crystal & method & remark & Young's modulus [GPa] \\
\hline
27.8Al$_2$O$_3$·49.6HfO$_2$·22.6Ta$_2$O$_5$ glass & ML-r2SCAN+rVV10 & a learned potential made the glass & 130 \\
54SiO$_2$·26.3Nb$_2$O$_5$·19.7B$_2$O$_3$ glass & ML-r2SCAN+rVV10 & a learned potential made the glass & 51 \\
amorphous Ga60Cu40 oxide & ML-r2SCAN+rVV10 & a learned potential made the glass & 97 \\
Co$_{45}$Zr$_{40}$B$_{15}$ glass & ML-DFT-r2SCAN & a learned potential made the glass; the modulus is about 15% above a fully relaxed glass's & 115 \\
55.8SiO$_2$·38.9BaO·5.3Al$_2$O$_3$ glass & ML-r2SCAN+rVV10 & a learned potential made the glass & 56 \\
Te$_{57}$Se$_{43}$ glass & ML-r2SCAN+rVV10 & a learned potential made the glass & 17 \\
B$_{59}$N$_{27}$H$_{14}$ glass (1.816 g/cm3) & ML-r2SCAN+rVV10 & a learned potential made the glass & 139 \\
95Nb$_2$O$_5$·5Y$_2$O$_3$ glass & ML-r2SCAN+rVV10 & a learned potential made the glass & 66 \\